Surrogate-model predictions for materials that may not exist (not calculations):

When the (001) surface of Y3Fe (space group C2/m) is calculated with ML-r2SCAN, the work function is 3.0 eV.
We ran ML-r2SCAN on the (01-12) surface of FeCo3Ni3 (space group R3) and found that its work function is 4.7 eV.
We ran ML-r2SCAN on the (102) surface of Zr12Ta3C3N (space group P4mm) and found that its work function is 3.6 eV.
We ran ML-r2SCAN on the (211) surface of Nb6MnGa (space group Pm-3) and found that its work function is 3.9 eV.